ML estimates for materials that may not exist.

According to ML-r2SCAN, Pd6AuSb (palladium gold antimonide) (P4/mmm) has a width of the hyperbolic region of 0.000 eV.